Formula, Symmetry, System, Theory, Remark, Result
Ni-Pd-Sn compound Ni2PdSn, Fm-3m, -, ML-r²SCAN, -, E_f -0.17 eV per atom
CaCdP2S6, C2, -, ML-r²SCAN+rVV10, without LO-TO splitting, highest optical phonon frequency at Γ 585 cm-1
La-Pt-Ga compound La3Pt3Ga, Ia-3, -, ML-r²SCAN, -, estimated bandgap energy 0.00 eV
Ti-Co-Al compound Ti3Co2Al3, P-62m, -, ML-r²SCAN, -, B_0 139 GPa
"amorphous AlSiOxNy (Al:Si = 94:6, O:N = 89:11)", -, -, ML-r²SCAN, a learned potential made the glass, ε(0) 8.6
amorphous Si0.84Hf0.16O2, -, -, ML-r²SCAN, a learned potential made the glass, ε(0) 4.96
tungsten molybdenum nitride (WMo2N), P21/m, (110)-oriented surface, ML-r²SCAN, -, work function 4.36 eV
amorphous As8Ge45Se47, -, -, ML-HSE06, a learned potential made the glass, estimated E_g (without band tails) 1.79 eV
Sb16S3, R-3m, -, ML-r²SCAN+rVV10, -, shear modulus G 23.1 GPa
monolayer PdSe2 contacted by PdBi2, -, -, ML-r²SCAN+rVV10, -, unrelaxed work of adhesion 0.44 J/m2
Ga-Rh compound GaRh8, I4/mmm, "neutral vacancy on the Ga sublattice (V_{Ga}), Ga-rich conditions", ML-r²SCAN, -, E_form 3.15 eV
NbO4Sb, Pbcn, -, ML-r²SCAN, -, electron band mass 1.70 m_e
zinc tin selenide (Zn2SnSe4), I-4, -, ML-r²SCAN and r²SCAN+rVV10, -, electronic contribution to the dielectric constant 7.39
AgFe3Ga2Ir2PtV3, I-4m2, -, ML-r²SCAN, -, shear modulus G 68 GPa
O6P2Ra, P21/c, "neutral vacancy on the Ra sublattice (V_{Ra}), Ra-rich conditions", ML-r²SCAN, -, E_form 12.67 eV
AlLaLi2Lu2N8P2, P-4, -, ML-PBE0, -, estimated bandgap energy 4.52 eV